Note: every value here is a machine-learned estimate of the named method's result; none was calculated or measured. Some random noise has been added.

For the association energy (energy released on pairing, with all species neutral) for an interstitial F atom and a single Cl atom replacing O side by side in Cu2O (Pn-3m), the ML-HSE06 value is about 1.6 eV.
The binding energy (separated minus paired, all defects neutral) obtained with ML-HSE06 for the S-on-Te substitution and Bi substituting for Te side by side in ZnTe (F-43m) is 0.1 eV.
The ML-HSE06 prediction for the pair binding energy (neutral charge states, negative if unbound) of Al at a site normally held by Hf paired with a single Mo interstitial at nearest-neighbour distance in hafnon, HfSiO4 is about 6.52 eV.
In ML-HSE06, the neutral-pair binding energy (positive when the pair is more stable than its separate neutral parts) associated with the F interstitial next to the Te_As substitutional defect in GaAs is 1.9 eV.
The ML-HSE06 data give the binding energy (energy released when two neutral defects form a neutral pair) for the Br_F substitutional defect directly beside the Na interstitial in CaF2 as -0.1 eV.
For the pair binding strength (energy by which the neutral pair lies below its separate neutral constituents) of an extra Mo atom between lattice sites next to an extra W atom between lattice sites in wurtzite AlN, ML-HSE06 yields about 2.69 eV.
As for one Be atom in place of a host Ga atom and the Hf_i defect on neighbouring sites in wurtzite GaN (remark: all defects neutral), the binding energy with ML-HSE06 comes out at 4.60 eV.
In this work, the defect binding energy (pair and separate parts all uncharged, positive means bound) for the Mn_La substitutional defect and interstitial Cr in adjacent positions in the La2O3 lattice at the ML-HSE06 level is 4.06 eV.
